Approximate values from a learned model for materials that may not exist (not first-principles results).

When Al2 Ga3 Sb1 (Cmcm, no. 63) is calculated with ML-r2SCAN, the R at λ = 650 nm is 84 %. When Al4 Ba1 Ge2 O1 (R-3m, no. 166) is calculated with ML-r2SCAN, the R at λ = 650 nm is 46 %. We ran ML-r2SCAN on Ta2Pd9Au (P4/mmm) and found that its R at λ = 650 nm is 63 %. We ran ML-r2SCAN on La2 Sb1 (I4/mmm, no. 139) and found that its R at λ = 650 nm is 45 %.